Surrogate-model predictions

| compound | functional | remark | work of separation [J/m²] |
|---|---|---|---|
| TiAl(101) on monoclinic HfZrO4(10-2) [ferroelectric hafnia (210)] | ML-r2SCAN+rVV10 | this method failed a lab check: work of separation | 2 |
| Pm-3m LaB6(111) on Fm-3m ThSe(100) | ML-r2SCAN+rVV10 | - | 1.4 |
| R-3m PdCoO2(01-12) on Im-3m Na(100) | ML-r2SCAN+rVV10 | - | 1.4 |
| V3S(100) on NiSi2(111) | ML-r2SCAN+rVV10 | - | 3 |
| NiSb2(010) on AlN(10-10) | ML-r2SCAN+rVV10 | this method failed a lab check: work of separation | 1.2 |
| NbP(101) on Sc2O2S(0001) | ML-r2SCAN+rVV10 | this method failed a lab check: work of separation | 1 |
| Cr(110) on BaO(001) (rock salt structure) | ML-r2SCAN+rVV10 | this method failed a lab check: a work of adhesion's change between two substrates | 1 |
| Pnma YF3(010) on Pnnm CaCl2(100) | ML-r2SCAN+rVV10 | - | 0.6 |
| Fe(110) on Y6WO12(01-12) | ML-r2SCAN+rVV10 | this method failed a lab check: work of separation | 1.2 |
| Nb2AlC(0001) on NbIr(110) | ML-r2SCAN+rVV10 | - | 5.4 |
| YAg(110) on β-MoTe2(001) | ML-r2SCAN+rVV10 | - | 1.4 |
| SnSe(100) [Pnma] on Zr2N2S(0001) | ML-r2SCAN+rVV10 | - | 0.6 |